Surrogate-model predictions for materials that may not exist.

Rb2EuTiO4 in No. 152; ML-DFT (r2SCAN); mean phonon frequency: 254 cm-1
Ba2AlTaO6 in No. 225; ML-r²SCAN+U; mean phonon frequency: 334 cm-1
Fr2TiF6 in No. 164; ML-DFT (r2SCAN); mean phonon frequency: 229 cm-1
FrCa(CO3)F in No. 189; ML-DFT (r2SCAN); mean phonon frequency: 416 cm-1
BaSc2Si2 in No. 139; ML-DFT (r2SCAN); mean phonon frequency: 191 cm-1
Ca4TiV8Tc3O32 in No. 119; ML-DFT (r2SCAN); mean phonon frequency: 397 cm-1
ZrTi2TeO8 in P-1; ML-DFT (r2SCAN); mean phonon frequency: 363 cm-1
Bi2OTeF2 in R-3m; ML-DFT (r2SCAN); mean phonon frequency: 165 cm-1